Neural-network predictions for known or invented materials:

ML-r2SCAN meta-GGA gives magnesium iridium silicide (Mg8Ir2Si) (C2/m) an interband ε2 (2 eV) of 20.5. ML-r2SCAN meta-GGA gives strontium rhodium nickel arsenide (SrRh3NiAs) (Cmcm) an interband ε2 (2 eV) of 20.7. ML-r2SCAN meta-GGA predicts that Co2SiP (P21/c) has an interband ε2 (2 eV) of 20.9. ML-r2SCAN meta-GGA predicts that intermetallic Au2MgPd (P4/mmm) has an interband ε2 (2 eV) of 13.8. ML-r2SCAN meta-GGA predicts that intermetallic BaNiAl3 (I4mm) has an interband ε2 (2 eV) of 13.2. ML-r2SCAN meta-GGA predicts that LaIrON (P4/nmm) has an interband ε2 (2 eV) of 4.77. ML-r2SCAN meta-GGA gives Sc3Ga4Fe18Ni5Pd15 (Cm) an interband ε2 (2 eV) of 21.6. ML-r2SCAN meta-GGA gives intermetallic Ca2Pt2CuIn3 (P-6m2) an interband ε2 (2 eV) of 11.2.